## amorphous SiO2/HfO2 with an oxide layer of 75% Ta and 25% Zr
ML-r2SCAN meta-GGA results
remark: a learned potential made the glass; this method failed a lab check; the HfO2 is largely crystalline
V$_{th}$ shift: -0.155 V